Rough figures, taken from calculations and perturbed at random

zinc oxide, defect pair of the H interstitial and an Al-on-Zn substitution (H_i–Al_Zn) | approximate HSE06 (remark: at or just beyond a band edge in HSE06) | transition level ε(2+/0) measured from the VBM: 3.05 eV
carbon (Fd-3m, cubic), defect pair of the H interstitial and P at a substitutional site (H_i–P_C) | approximate HSE06 (remark: P_C–H_i(+2) is lower with its parts further apart) | transition level ε(2+/+) measured from the VBM: 0.53 eV
4H-SiC (P63mc), Al on Si's site next to Cl on C's site | approximate HSE06 | transition level ε(2+/+) measured from the VBM: 1.84 eV
IGZO (P2/m, monoclinic), defect pair of an O self-interstitial and a Sn-on-In substitution (O_i–Sn_In), modeled as an ordered alloy | approximate HSE06 (remark: Sn_In–O_i(-1) is lower with its parts further apart) | transition level ε(+/−) measured from the VBM: 3.11 eV
α-alumina, defect pair of the H interstitial and a Ge-on-Al substitution (H_i–Ge_Al) | approximate HSE06 | transition level ε(0/−) measured from the VBM: 6.28 eV
m-hafnium oxide, defect pair of the Cu interstitial and a La-on-Hf substitution (Cu_i–La_Hf) | approximate HSE06 | transition level ε(0/2−) measured from the VBM: 4.78 eV
magnesium oxide, defect pair of a F-on-O substitution and a F-on-O substitution (FO–FO) | approximate HSE06 | transition level ε(2+/0) measured from the VBM: 6.62 eV
α-quartz SiO2 (P3221), Hf on Si's site next to interstitial O | approximate HSE06 (remark: Hf_Si–O_i(+1) is lower with its parts further apart) | transition level ε(+/0) measured from the VBM: 1.52 eV
HZO (Pc, monoclinic), Zr-site vacancy (VZr), modeled as an ordered alloy | approximate HSE06 (remark: v_Zr(0) can rearrange into a lower defect; the host may rearrange around v_Zr(0); the host may rearrange around v_Zr(-1); v_Zr can rearrange into a lower defect) | transition level ε(0/−) measured from the VBM: 2.04 eV
monoclinic zirconia, defect pair of a N-on-O substitution and a C-on-O substitution (NO–CO) | approximate HSE06 (remark: a level of C_O–N_O may be missing) | transition level ε(5+/3+) measured from the VBM: 2.72 eV
gallium nitride, defect pair of a Ge-on-Ga substitution and a C-on-Ga substitution (GeGa–CGa) | approximate HSE06 | transition level ε(2+/+) measured from the VBM: 3.22 eV
β-Ga2O3 (C2/m), Al on Ga's site next to Zn on Ga's site | approximate HSE06 | transition level ε(+/0) measured from the VBM: 0.43 eV